Neural-network predictions for possibly hypothetical materials

ML-r²SCAN+rVV10 run on Im-3m W (110) deposited on Fm-3m NbC (100) (remark: this method failed a lab check) finished: work of interfacial separation = 4.1 J/m²
ML-r2SCAN run on Ti2TcOsPd3Au [R-3m] finished: ħω_p = 3.5 eV
ML-PBEsol run on tetragonal Au3O2(310) slab [P4/mbm, no. 127] finished: vacuum work function = 5.9 eV
ML-r2SCAN run on IrSeO4 [Cmmm], (100) surface finished: vacuum work function = 5.9 eV
ML-HSE06 run on Na8LaY7Te32 [Pc] finished: electronic dielectric constant = 9
ML-r²SCAN+rVV10 run on Cr3Se4 (2L) (remark: this method failed a lab check) finished: interlayer separation energy = 0.37 J/m²
ML-r2SCAN run on Zr [P6/mmm], dilute Cu solute finished: dissolution energy from the elemental solute = 0.6 eV
ML-r²SCAN+rVV10 with HSE06 band edges run on monolayer WSe2 supported on PtTe (remark: this method failed a lab check) finished: Schottky barrier height for electrons = 1.3 eV